BaK2Ta2O7 (Imm2) by ML-r2SCAN => mh* 2.9 mₑ
amorphous Ti60B40 oxide by ML-r2SCAN with HSE06's shift (remark: a learned potential made the glass; this method failed a lab check) => estimated Eg (Tauc) 4.2 eV
crystalline Pd3Ir/hafnium oxide interface by ML-r2SCAN (remark: a learned potential made the glass) => work per unit area to separate the interface without relaxation 1.3 J/m^2
hexagonal ScGd4N5 (No. 182) by ML-HSE06 => estimated band gap Eg 0.9 eV